Estimates, from a fitted model

For each compound: ML-estimated elastic constant C12 [gigapascals]; ML-estimated Debye temperature [K]; ML-estimated thermal conductivity [W/(m K)]
strontium telluride SrTe₂ 35.4 197 1.4
Zr3.12Sn0.88 73 240 10
intermetallic Ti₀.₇V₀.₃ 100 287 14
holmium nickel gallium carbide HoNi₂Ga₂C 106 319 18
Co0.99Mn0.01O2H2 57 442 7.1
titanium zinc selenide Ti₂Zn₃Se₇ 30.1 232 1.1
intermetallic Ni₀.₉₅Fe₀.₀₅ 150 465 110
CaI₆Rb₄ (R3̄c, no. 167) 6.4 116 0.61